Crystal; Symmetry; System; Method; Remark; Result
BaSiO3(001)/cubic HfO2(111) junction; -; -; ML-r2SCAN+rVV10 with HSE06 band edges; -; valence band step from HfO2 to BaSiO3 -0.6 eV
amorphous Sb23Ta10Se59Te8; -; -; ML-r2SCAN with HSE06's shift; "a learned potential made the glass; this method failed a lab check"; estimated Tauc optical gap 1.3 eV
Ca7Bi3Ir2O6; Cm; -; ML-r2SCAN+rVV10; -; G 33 GPa
a-Si17As26Sb7Se50 (at.%); -; -; ML-r2SCAN with HSE06's shift; "a learned potential made the glass; this method failed a lab check"; estimated Tauc optical gap 1.6 eV
amorphous S56Mg20Se24; -; -; ML-r2SCAN+rVV10; a learned potential made the glass; formation energy E_f -0.5 eV per atom
Co12Fe12Nb2NaSb4; #123; -; ML-r2SCAN; -; E_form -0.1 eV per atom
Cr3Pt–amorphous ZrO2 interface, with 4.5 interfacial O atoms per nm²; -; -; ML-r2SCAN; "a learned potential made the glass; this method failed a lab check"; eWF 4.5 eV
amorphous Mg2Nd2O5/GaN stack; -; -; ML-r2SCAN with hybrid band edges; "a learned potential made the glass; this method failed a lab check; 4f levels left out"; conduction band step from GaN to Mg2Nd2O5 1.3 eV
VSrO3F; #11; substitutional Tm on the Sr site, defect formation energy minimized over growth conditions; ML-r2SCAN with HSE06 band edges; further charges may be stable; formation energy for EF in the middle of the band gap -0.1 eV
Rh(001) on CaF2(110) (fluorite structure); -; -; ML-r2SCAN+rVV10; this method failed a lab check; work of separation 0.7 J/m^2
RbAlF4 (rubidium tetrafluoroaluminate); #59; -; ML-r2SCAN; -; estimated band gap 7.7 eV
a-(ZnO)0.79(SiO2)0.15(GeO2)0.06; -; -; ML-r2SCAN+rVV10; a learned potential made the glass; density ρ 4.9 g/cm3
Sn2MgO5; #63; substitutional Sb on the Sn site; ML-HSE06; further charges may be stable; trap level Et − Ev (0/+) 3.6 eV
Ru on α-Ga2O3(0001); -; -; ML-r2SCAN; -; interfacial energy γ 2.8 J/m^2
RbTlTe5; P21; at 300 K; ML-r2SCAN+rVV10; -; phonon thermal conductivity of the isotopically pure crystal 0.32 W m⁻¹ K⁻¹
cubic SrZrO3(110)/ZrS3(001) junction; -; -; ML-r2SCAN+rVV10 with HSE06 band edges; -; valence band step from ZrS3 to SrZrO3 -0.1 eV
VSrTeO6; #163; -; ML-r2SCANh; -; εs 12
IrIn7AsO8; #216; -; ML-r2SCAN; -; E_form -1.3 eV per atom
Bi(0001)–Mg-ended MgB2(0001) (aluminium diboride type) interface; -; -; ML-r2SCAN+rVV10; this method failed a lab check; work of separation 0.8 J/m^2
Ga8CdMg3O16; #115; -; ML-r2SCAN; -; high-frequency dielectric constant 3.6
AgYSm4Te2; #63; -; ML-r2SCAN; 4f levels left out; estimated band gap 0.0 eV
GaRuNd (001); #62; -; ML-r2SCAN; -; surface formation energy 1.3 J/m^2
ordered W0.5Mo0.5S2; #35; substitutional F on the S site; ML-r2SCAN+rVV10 with HSE06 band edges; further charges may be stable; trap level Et − Ev (0/+) 0.6 eV
TiO2; P-31m; (2-1-14) surface, from the bulk band edges; ML-HSE06; -; valence band maximum below the vacuum level 8.2 eV